Surrogate-model predictions for real and hypothetical materials

formula & space group & system & theory & result \\
\hline
CdSn4Te5 & P-1 & (11-1) surface plane & ML-r2SCAN+rVV10 & surface energy γ 0.34 J/m2 \\
CdSnP2 & I-42d & (102) surface & ML-DFT-r2SCAN & r2SCAN-calculated sulfur adsorption energy ΔE_S -0.30 eV \\